- BAs(110) on top of Ru(10-11), coincidence cell 4: ML-r2SCAN+rVV10 (remark: this method failed a lab check) W_sep 3.5 J m-2
- Tm3Sc3ZnBi2O13 [Cmme]: ML-DFT-r2SCAN ΔEf -3.1 eV/atom
- melt-quenched amorphous Ta2O5–SnO2–WO3 (31.6 mol% Ta2O5, 42.1 mol% SnO2, 26.3 mol% WO3): ML-r2SCAN with HSE06's shift (remark: a learned potential made the glass; this method failed a lab check) predicted Tauc optical gap 4.1 eV
- K2Ba3Mn3SO7F [P-1]: ML-r2SCAN+U ΔEf -2.4 eV/atom
- Tl2AgVCl6 [C2/m]: ML-DFT-HSE06 predicted bandgap 2.7 eV
- Al(111)/Cu2ZnGeS4(001) stack: ML-r2SCAN+rVV10 with HSE06 band edges (remark: this method failed a lab check) barrier height ΦBn 0.5 eV
- La2AgSn3 [Fmmm], (115) surface: ML-DFT-PBEsol WF 3.8 eV
- ordered Ba0.2Ca0.8O [C2/m], (Ba_Ca + Ca_Ba) defect complex, charge: 0: ML-DFT-r2SCAN E_f (close antisite pair) 0.2 eV
- Pr2Zr2O7 [Fd-3m], neutral Pr vacancy, Pr-rich: ML-DFT-r2SCAN defect formation enthalpy ΔHf 13.1 eV
- Ni2RhAl6 [Immm]: ML-DFT-r2SCAN bulk elastic modulus 131 GPa
- Nd2Zn2Sn [P4/mbm], (201) surface: an ML model of the study of adsorption in HSE06+D4 (starting from r2SCAN's structures) O adsorption energy (HSE06+D4) -2.2 eV
- MgV2O2(PO4)2 [P1]: ML-r2SCAN+U rigidity modulus 60 GPa